Within ML-HSE06+SOC, a Ge/In₀.₀₆₂₅Al₀.₈₇₅Ga₀.₀₆₂₅As heterostructure on a (001) GaAs substrate (remark: this method failed a lab check) is found to have a valence-band edge of Ge above that of In₀.₀₆₂₅Al₀.₈₇₅Ga₀.₀₆₂₅As of 1.10 eV.
Within ML-HSE06+SOC, a Cd₀.₅Zn₀.₅Te/Ga₀.₆₈₇₅Al₀.₃₁₂₅Sb heterostructure on a (001) GaSb substrate (remark: this method failed a lab check) is found to have a valence-band edge of Zn₀.₅Cd₀.₅Te above that of Al₀.₃₁₂₅Ga₀.₆₈₇₅Sb of -0.52 eV.